{"compound": "cubic ThSe (100)/rhombohedral KNdS₂ (10-14)", "method": "ML-r2SCAN+rVV10 with HSE06 band edges", "remark": "this method failed a lab check; 4f levels left out", "Ec − EF at the interface [eV]": 0.20}
{"compound": "Al₀.₄₃₇₅In₀.₅₆₂₅P–AlP₀.₁₂₅As₀.₈₇₅ heterointerface (substrate: GaAs(001))", "method": "ML-HSE06 + SOC", "remark": "this method failed a lab check", "VBO (In₀.₅₆₂₅Al₀.₄₃₇₅P − AlAs₀.₈₇₅P₀.₁₂₅) [eV]": -0.10}